Estimates, from a fitted model

compound | ML-estimated linear thermal expansion coefficient [10⁻⁶/K]
Zn$_{0.91}$Cu$_{1.09}$ | 20
Sb$_2$C$_7$O$_7$ | 20
K3Na6Fe2I3O15 | 25
CoPt2 | 13
K3Gd4Co3Ge7O26 | 10
FeLiSrF$_6$ | 15
Fe$_2$ZrO$_5$ | 9
HfTi4C5 | 8
BaCaH2PbF10 | 18
orthorhombic Ce$_4$Te$_4$Se$_3$ (Amm2) | 15
HoNdO$_3$ | 9
Hf$_{0.94}$Ga$_{0.06}$ | 7.1
Nb$_2$B$_{0.56}$SC$_{0.44}$ | 8
Pt$_{0.9}$Ir$_{0.1}$ | 9
trigonal Pr$_2$O$_2$TiN$_2$ (P$\bar{3}$m1) | 10
CsAl$_{0.5}$Cr$_{0.5}$As$_2$O$_7$ | 11